crystal & method & unrelaxed work of separation [J/m²] \\
\hline
WSSe monolayer (Se side down) contacted by TiN (100) & ML-r2SCAN+rVV10 & 0.6 \\
PdS$_2$ monolayer contacted by Cu$_3$Au (111) & ML-r2SCAN+rVV10 & 1.0 \\
monolayer MoSe2 on Cu(100) & ML-r2SCAN+rVV10 & 1.0 \\
WSSe monolayer (Se side down) contacted by Ir (100) & ML-r2SCAN+rVV10 & 1.4 \\
MoS$_2$ monolayer contacted by Pd (111) & ML-r2SCAN+rVV10 & 1.5 \\
PtS$_2$ monolayer contacted by NbSe$_2$ & ML-r2SCAN+rVV10 & 0.3 \\
monolayer GeSe on Fe(110) & ML-r2SCAN+rVV10 & 3.3 \\
monolayer h-BN on Nb2CS2 & ML-r2SCAN+rVV10 & 0.3 \\
MoSe$_2$ monolayer contacted by ZrC (100) & ML-r2SCAN+rVV10 & 0.6 \\
monolayer α-In2Se3 (tetrahedral In down) on Ni(111) & ML-r2SCAN+rVV10 & 1.3 \\
monolayer InSe on RhTe2 & ML-r2SCAN+rVV10 & 0.3 \\
MoSSe monolayer (S side down) contacted by Ti$_3$C$_2$Cl$_2$ & ML-r2SCAN+rVV10 & 0.3 \\